ordered AcSb0.5As0.5 (space group R-3m) by ML-r²SCAN+rVV10 -> states at Fermi level 0.0412 per eV per atom
YAgGeS3 (space group R-3) by ML-r²SCAN -> distance to the next valence band 0.225 eV
HoGaIn (space group P63/mmc) by ML-r²SCAN -> resistivity times mean free path along best axis 16.2 ×10⁻¹⁶ Ω m²
CaZrSc4Ga6 (space group C2/m) by ML-r²SCAN -> transverse sound speed 2.66 km/s
CdH6C2NO6 (space group P2_1/c) by ML-r²SCAN+rVV10 shifted to the HSE06 gap -> efficiency of an ideal solar cell 0.5 μm thick by direct absorption 0.0 %
Cs2AuPO4 (space group P2_12_12) by ML-r²SCAN -> minimum lattice thermal conductivity 0.385 W/(m K)
Cr2Al3B2 (space group Cmmm) by ML-GGA-PBEsol -> magnetic moment 0.000 μB per atom
ZrCo4Pd (space group P6/mmm) by ML-r²SCAN -> unscreened plasma energy of free electrons 4.06 eV